Estimates, from a fitted model

# ML-estimated average volume per atom [Å³]
Na₃W₂: 26.7
Sr2SmRuO6: 13.99
KFe₃Sb₈: 23.4
triclinic C₈H₅F₂IN₃S (P1̄, no. 2): 13.18
ErOI (P4/nmm): 23.4
Ho₂H₂C: 13.62
Fe₂B₃HO₈: 9.10
Al2TeC4O4F7: 15.37
tetragonal Tl₄CdFe₅ClO₁₅ (P4, no. 75): 13.20
K₂Ni₃C₈N₈O₈: 14.98
orthorhombic CsGaBr₄ (Pnma, no. 62): 37.6
AgH₃C₂S₃: 15.12
C₇Br₄Cl₄FCrO: 22.3
BeAl1.9917Cr0.0066Bi0.0001Fe0.0016O4: 8.13
NiH5SeClO5 (Pnma): 10.87
rhombohedral RbMn₃AgH₂₄S₄O₂₄ (R3c, no. 161): 10.21
YScAl: 23.9
Ba₂CoN₂F: 19.19
Cs₂ZnBiP: 37.1
HoCuGa: 18.61
Zr₄NiP₂H₁₆C₁₄O₂: 11.30
H₈WC₂Br₂O₃: 12.09
BaVAg2B5O12 (P21): 11.90
Na₃C₅SBrO₂: 17.08
Nd₃Te₂S₆Br₅: 28.4
Ba₂Y₅HO₁₀: 14.57
CrAg(AsS₃)₂: 20.7
Ni₆Cu₆C: 10.91
MnTeS₃: 22.9
IrI3: 32.2
CaC₂S₂N₂O₄F₈: 15.37
CuH₁₁C₄SO₃: 9.32